Machine-learning estimates, not calculations

monoclinic HfO2, Cr_i-Mn_i associate by ML-predicted HSE06 (remark: shallow levels aren't counted) → (2-/-) charge transition level above the VBM 5.22 eV
hexagonal La2O3 (P-3m1), B on La's site next to Na on La's site by ML-predicted HSE06 → complex binding energy ((B_La–Na_La)^2- formed from B_La^0 + Na_La^2-, energy released on pairing) 0.22 eV
cubic titanium carbide TiC (Fm-3m), Ti-vacancy-assisted migration of Ti-site As, rock-salt by ML-r2SCAN → migration barrier 4.77 eV
diamond cubic Si, P_Si-Fe_i associate by surrogate HSE06 (remark: shallow levels aren't counted) → (0/+) charge transition level above the VBM 1.12 eV
beta-Si3N4 (P6_3/m), As_N-V_N associate by ML-predicted HSE06 → complex binding energy (neutral pair from neutral constituents, energy released on pairing) 1.21 eV
monoclinic hafnium zirconium oxide HfZrO4 (Pc), B_Hf-N_i associate, ordered arrangement of the alloy atoms by surrogate HSE06 (remark: shallow levels aren't counted) → donor ionization energy (0/+) 2.95 eV
α-Al2O3, Sn_Al-Sr_Al associate by estimated HSE06 → complex binding energy (Fermi energy at the valence band edge, energy released on pairing) -0.31 eV
hafnon (HfSiO4), As_Hf-In_Hf associate by estimated HSE06 (remark: shallow levels aren't counted) → (0/+) charge transition level above the VBM 0.25 eV